Estimated by a model fitted to DFT

ML-predicted r2SCAN+rVV10 run on Al (111) (Fm-3m)/Nb2Se (100) (C2/m) stack finished: work of interfacial separation = 1.86 J/m^2